Neural-network predictions for real and hypothetical materials:

[ML-r2SCAN+rVV10] glassy Si0.41B0.38Na0.21O1.495 (remark: a learned potential made the glass): formation energy = -2.7 eV per atom
[ML-r2SCAN meta-GGA] melt-quenched amorphous Fe38Ga8Si36Zr18 (remark: a learned potential made the glass): formation energy = -0.3 eV per atom
[ML-r2SCAN+rVV10] glassy La0.61Hf0.29P0.1O1.745 (remark: a learned potential made the glass): formation energy = -3.7 eV per atom
[ML-r2SCAN meta-GGA] melt-quenched amorphous B12Co81Zr7 (remark: a learned potential made the glass): formation energy = 0.0 eV per atom